MoTe (molybdenum telluride) (Pnma); ML-r2SCAN; unscreened plasma energy (minimum over polarisation directions): 1.1 eV
AsIn3S2 (Pmn21); ML-r2SCAN+rVV10; unscreened plasma energy (minimum over polarisation directions): 2.9 eV